Learned estimates of DFT results (not calculations):

1. Zr3NbGa3Rh9 in I4/mmm, no. 139: ML-r2SCAN Drude plasma energy ħΩ_p 3.02 eV
2. D03 Fe3Si (110) contact on cubic Y2O3 (110): ML-r2SCAN+rVV10 with HSE06 band edges (remark: this method failed a lab check) electron injection barrier 1.86 eV